crystal; theory; remark; static dielectric constant ε_0
a-Ge–Sb–Te (35 at.% Ge, 19 at.% Sb and 46 at.% Te); ML-r2SCAN; a learned potential made the glass; 37